Surrogate-model predictions

{"formula": "polar orthorhombic HfO2", "case": "Ca in place of one Hf atom next to In at a Hf site", "xc": "estimated HSE06", "charge-neutral pair binding energy [eV]": 0.67}